1. BeYCsSe₃ (space group Cmcm): ML-r2SCAN+rVV10 splitting of the top two valence bands 0.01 eV
2. Pd₄LaBa (space group F4̄3m), neutral V_Ba center, at the Ba-rich extreme: ML-r2SCAN ΔM_net 0.0 μB